Estimates for ideal, clean interfaces

the Os(0001)/Pd4Se(001) interface was studied in ML-estimated r²SCAN+rVV10, where its work of separation equals 4.2 J/m².
the V6Si5(110)/W2B(101) interface was studied in ML-estimated r²SCAN+rVV10, where its work of separation equals 5.1 J/m².
Within ML-estimated r²SCAN+rVV10, Pd(111) on a ScB2(10−11) (aluminium diboride structure) substrate (remark: this method has passed no lab check, and failed one on pairs that react) is found to have a work of separation of 3.9 J/m².
Pb(111) on MoSi2(110) (molybdenum disilicide structure) was studied in ML-estimated r²SCAN+rVV10 (remark: this method has passed no lab check, and failed one on pairs that react), where its work of separation equals 1.4 J/m².
Within ML-estimated r²SCAN+rVV10, the MnSb(10-10)/PdGa(100) interface is found to have a work of separation of 1.5 J/m².
the monoclinic MoTe2(001)/TiSi(001) interface was studied in ML-estimated r²SCAN+rVV10, where its work of separation equals 1.3 J/m².
the LaYO3(001)/TiS3(10-1) interface was studied in ML-estimated r²SCAN+rVV10, where its work of separation equals 0.7 J/m².
Within ML-estimated r²SCAN+rVV10, the NiMnSb(100)/Nd2S3(101) interface (remark: this method failed a lab check: work of separation) is found to have a work of separation of 1.5 J/m².
Within ML-estimated r²SCAN+rVV10, the Sb(0001)/MgPd(111) interface is found to have a work of separation of 1.9 J/m².
the CaPtF6(01-12)/Ba5Nb4O15(0001) interface was studied in ML-estimated r²SCAN+rVV10, where its work of separation equals 0.5 J/m².
the Mo3Si(110)/Ca3BiN(110) interface was studied in ML-estimated r²SCAN+rVV10 (remark: this method failed a lab check: work of separation), where its work of separation equals 2.8 J/m².
Within ML-estimated r²SCAN+rVV10, the hexagonal La(0001)/Mo3B2(110) interface is found to have a work of separation of 3.4 J/m².
Within ML-estimated r²SCAN+rVV10, the TaNi3(010)/Ca3SnO(100) interface (remark: this method failed a lab check: work of separation) is found to have a work of separation of 1.7 J/m².
Within ML-estimated r²SCAN+rVV10, Fd-3m ZnGa2O4(111) on Pnma SrZnO2(001) is found to have a work of separation of 2 J/m².
the ZrIr3(111)/La4Ti3O12(0001) interface was studied in ML-estimated r²SCAN+rVV10 (remark: this method failed a lab check: work of separation), where its work of separation equals 1.7 J/m².
K(110) on a Nb2O5(110) (B-type pentoxide structure) substrate was studied in ML-estimated r²SCAN+rVV10 (remark: this method failed a lab check: a work of adhesion's change between two substrates), where its work of separation equals 1.4 J/m².
Within ML-estimated r²SCAN+rVV10, the SrSn(010)/NaMgF3(010) interface (remark: this method failed a lab check: work of separation) is found to have a work of separation of 0.7 J/m².
the Ni3N(0001)/Hf5Ge3(0001) interface was studied in ML-estimated r²SCAN+rVV10, where its work of separation equals 4.6 J/m².
I-43m Li3NbO4(110) on I-42d ZnSnP2(110) was studied in ML-estimated r²SCAN+rVV10, where its work of separation equals 0.7 J/m².
P63/mmc Tl(10-10) on I4/mcm Hf2Ge(101) was studied in ML-estimated r²SCAN+rVV10, where its work of separation equals 1.6 J/m².
the ZnAs(010)/NaMgF3(001) interface was studied in ML-estimated r²SCAN+rVV10, where its work of separation equals 0.5 J/m².
Within ML-estimated r²SCAN+rVV10, the Hf2Si(001)/Ca4P2O(001) interface (remark: this method failed a lab check: work of separation) is found to have a work of separation of 1.6 J/m².
NiAl(110) on a TiAl-terminated Ti3AlC(001) (antiperovskite structure) substrate was studied in ML-estimated r²SCAN+rVV10 (remark: this method has passed no lab check, and failed one on pairs that react), where its work of separation equals 3 J/m².
Within ML-estimated r²SCAN+rVV10, the TiO(20-1)/In(101) interface is found to have a work of separation of 1.6 J/m².
Within ML-estimated r²SCAN+rVV10, Cmcm NbB(010) on P6/mmm LaZn5(11-21) is found to have a work of separation of 3.3 J/m².
the V3B4(001)/MgPd(110) interface was studied in ML-estimated r²SCAN+rVV10, where its work of separation equals 3 J/m².
the Ti3AlN(110)/ErAs(100) interface was studied in ML-estimated r²SCAN+rVV10, where its work of separation equals 2.5 J/m².
the ThNi2(10-10)/NbB2(10-11) interface was studied in ML-estimated r²SCAN+rVV10, where its work of separation equals 4.3 J/m².
TiAl(101) on a RhSi(001) (FeSi structure) substrate was studied in ML-estimated r²SCAN+rVV10 (remark: this method has passed no lab check, and failed one on pairs that react), where its work of separation equals 3.5 J/m².
the WC(10-10)/NbRu(111) interface was studied in ML-estimated r²SCAN+rVV10, where its work of separation equals 5.4 J/m².
Within ML-estimated r²SCAN+rVV10, Fd-3m MgCu2(100) on Pca21 ZrO2(100) (remark: this method failed a lab check: work of separation) is found to have a work of separation of 1.5 J/m².
the CaS(100)/SrBi2Ta2O9(100) interface was studied in ML-estimated r²SCAN+rVV10, where its work of separation equals 1.1 J/m².